Surrogate-model predictions

{"formula": "3C-SiC", "case": "complex of a Sn atom occupying a C site and a H atom at an interstitial site", "xc": "surrogate HSE06", "remark": "shallow levels aren't counted", "transition level above valence band (+2/+1) [eV]": 0.11}